| crystal | symmetry | system | theory | remark | result |
|---|---|---|---|---|---|
| amorphous GaTiHfZrOx (Ga:Ti:Hf:Zr = 53:24:13:10) | - | - | ML-r²SCAN+rVV10 | a learned potential made the glass | density 5.58 g/cm³ |
| ZnGa2SiN4 | I-42m | - | ML-DFT (r2SCAN) | - | estimated band gap 3.01 eV |
| Ba2CaUO6 | P2_1/c | neutral O vacancy (VO), O-rich growth conditions | ML-DFT (r2SCAN) | - | formation energy 5.07 eV |
| Mo8Al2Sn | C2/m | Al and Mo on each other's sites, charge: 0 | ML-DFT (r2SCAN) | - | energy to exchange two nearby atoms 0.72 eV |